Estimates, from a fitted model

For each compound: ML-estimated band gap [eV]; ML-estimated heat of formation [eV/at.]
RbMgI₃: 4.56, -1.48
TbSb₂BiO₈: 3.20, -2.09
Al₃Cd₄SbO₁₀: 3.63, -2.21
Cd₂GaAgTe₄: 1.17, -0.39
Hf₀.₀₈Ti₀.₉₂IrAs: 1.56, -0.89
Cr₆In₃₂O₂₀.₅₈S₀.₄₂: 0.92, -1.13
Cs₃TaSe₄: 2.82, -1.34
Zn₀.₁Pd₀.₉O: 0.75, -0.71
orthorhombic MnH₈O₃As₂S₆ (P2₁2₁2₁, #19): 2.78, -0.61
Cu₀.₂₅Sr₁.₇₅MnK₂O₈: 1.29, -1.95
KGePS₄: 2.79, -0.69
CuHgBrO2: 1.90, -0.61
tetragonal Tl₀.₉₂In₀.₉Sn₀.₀₈Se₂ (I4/mcm, #140): 1.53, -0.56
Nd3ClO4 (C2/c): 4.60, -3.62
hexagonal Sn₃AsSe₄I (P6₃mc, #186): 1.38, -0.36
tetragonal Zn₃P₁.₉As₀.₁ (P4₂/nmc, #137): 1.33, -0.36
SmZn₃Fe₄O₁₂: 1.24, -1.95
CuCrS4: 0.75, -0.53
K₂Fe₀.₈₅Ba₀.₁₅Ge₃Se₈: 1.82, -0.69
Ca₂ScTa₀.₂₅Nb₀.₇₅O₆: 4.00, -3.46
Mg₀.₉₂Ga₁.₂Mn₀.₈O₄: 2.53, -2.43
Cs₂EuSiSe₄: 2.20, -1.49
Sr₂SnPb₃S₇: 1.80, -1.07
Hf₃CoCuMo₆O₂₆: 2.22, -2.30